The numbers that follow are not calculations or measurements: all are machine-learned estimates of what the specified method would give. Some random noise has been added.

Here the pairing energy (neutral defects, positive means attraction) for interstitial copper neighboring interstitial tungsten in Si is given by surrogate HSE06 as about 0.7 eV.
Entry for the carbon-ruthenium pair (C_Ge–Ru_i) in zinc blende Si0.5Ge0.5 (alloy in an ordered configuration): surrogate HSE06 Eb for neutral defects (isolated defects minus complex) = 0.40 eV.
What does surrogate HSE06 give for the complex binding energy (isolated defects minus complex) for neutral defects of the (In(Si) + Zn(Si)) complex in diamond cubic Si (Fd-3m)? about 0.5 eV.
With exchange and correlation described by surrogate HSE06, the total binding energy (neutral cluster relative to all its separate neutral parts, positive if bound) for a vacancy with one Sn and two Be on neighbouring lattice sites in α-Ge is 2.0 eV.
The surrogate HSE06 number for the E_bind for neutral pair from neutral constituents (energy cost of separating the pair) of the Pt_Ge–Ca_Ge center in diamond-cubic Ge (Fd3̄m) is 1.34 eV.
